Neural-network predictions (not first-principles results):

Compound, Space group, Method, Surface formation energy [J/m^2]
B6 Ce1 Fe1 Mn1(021) surface, Pbam, ML-DFT (r2SCAN), 2.3